Machine-learning estimates, not calculations

formula, functional, remark, work of separation [J/m²]
Zr (0001)/Co2Si-structured Ni2Si (100) interface, ML-estimated r2SCAN+rVV10, "this method has passed no lab check, and failed one on pairs that react", 4.21
Cmcm Ta3N5(001) on R-3 MnTiO3(01-12), ML-estimated r2SCAN+rVV10, -, 1.83
P63/mmc Ti3SiC2(0001) on P63/mmc Os(0001), ML-estimated r2SCAN+rVV10, -, 5.55
K(110) on BaO-ended BaZrO3(001) (cubic perovskite structure), ML-estimated r2SCAN+rVV10, this method failed a lab check: a work of adhesion's change between two substrates, 0.31
P63/mcm Hf5Ge3(0001) on P-3m1 ZrTe2(0001), ML-estimated r2SCAN+rVV10, -, 1.62
Rb2PtCl6 (111) covered by CrSb (0001), ML-estimated r2SCAN+rVV10, this method failed a lab check: work of separation, 1.34
CaO (100) covered by BaTe2 (112), ML-estimated r2SCAN+rVV10, -, 0.48
SrCO3 (001) covered by CsAgO (101), ML-estimated r2SCAN+rVV10, -, 0.59